Estimated by a model fitted to DFT

surrogate HSE06 run on zircon-type ZrSiO4, substitutional Re on the Si site adjacent to vanadium in an interstitial position finished: binding energy Eb (neutral defects, isolated defects minus complex) = 1.71 eV
ML-predicted HSE06 run on zinc-blende ZnTe, complex of O at a Te site and an extra, interstitial Li atom finished: binding energy (positive if they attract) (Fermi level at mid-gap) = 0.17 eV
estimated HSE06 run on wurtzite GaN, complex of Fe at a Ga site and a Cu interstitial finished: energy lowering upon pairing, Fe_Ga(0) + Cu_i(+1) → Fe_Ga–Cu_i(+1) = 0.33 eV
estimated HSE06 run on α-quartz SiO2, Li_Si-F_i pair finished: binding energy for Li_Si(+1) + F_i(+1) → Li_Si–F_i(+2) = 1.55 eV
estimated HSE06 run on CuAu-I ordered InGaAs2 in P-4m2, Ta_Ga substitutional defect with the Mn interstitial as its nearest neighbour, an ordered alloy finished: energy gain upon Ta_Ga(+1) + Mn_i(+1) → Ta_Ga–Mn_i(+2) = 0.22 eV
ML-HSE06 run on fluorite CeO2, Li substituting for Ce next to an extra, interstitial Cu atom finished: binding energy (positive if they attract) (Li_Ce(-3) + Cu_i(+2) → Li_Ce–Cu_i(-1)) = 2.3 eV
ML-estimated HSE06 run on wurtzite AlN, nearest-neighbor pair of Ge in place of one Al atom and Fe in place of one Al atom finished: complex binding energy, Fe_Al(0) + Ge_Al(+1) → Fe_Al–Ge_Al(+1) = -0.01 eV
ML-estimated HSE06 run on MgO in Fm-3m, Hf_Mg-Ni_i pair finished: neutral complex dissociation energy = 0.68 eV
ML-predicted HSE06 run on zinc-blende GaSb in F-43m, Hf on the Ga site beside Ga on the Sb site finished: binding energy with the Fermi level at mid-gap = 0.77 eV
ML-estimated HSE06 run on HfO2 in Pca21, first-neighbour pair formed by Br on the O sublattice and Nb occupying one Hf site finished: binding energy of the -4 complex = 1.07 eV
ML-predicted HSE06 run on β-Ga2O3, Mn on Ga's site next to interstitial Li finished: binding energy (positive if they attract) (Mn_Ga(+1) + Li_i(+1) → Mn_Ga–Li_i(+2)) = -0.34 eV
ML-predicted HSE06 run on bixbyite In2O3, Ni interstitial and Si on the In sublattice side by side finished: binding energy (positive if they attract) (Fermi level at mid-gap) = -0.03 eV
ML-HSE06 run on germanium, Hf at a site normally held by Ge directly beside O at an interstitial site finished: binding energy for Hf_Ge(0) + O_i(0) → Hf_Ge–O_i(0) = 0.59 eV
surrogate HSE06 run on diamond cubic Si, complex of a phosphorus atom occupying a silicon site and a Fe_i interstitial finished: complex binding energy for total charge 0 = 0.01 eV
surrogate HSE06 run on 4H-SiC, W_Si-Y_Si complex finished: charge-conserving binding energy for W_Si(+2) + Y_Si(-1) → W_Si–Y_Si(+1) = 1.2 eV
estimated HSE06 run on HfZrO4 in Pc, nearest-neighbor pair of an oxygen atom at an interstitial site and boron at a hafnium site, an ordered alloy finished: energy gain upon B_Hf(-3) + O_i(-2) → B_Hf–O_i(-5) = 0.11 eV